Estimated by a model fitted to DFT

formula; functional; interfacial work of separation [J/m²]
Ba5Ta4O15 (0001) [P-3m1]/CaMg2As2 (0001) [P-3m1] interface; ML-predicted r²SCAN+rVV10; 0.75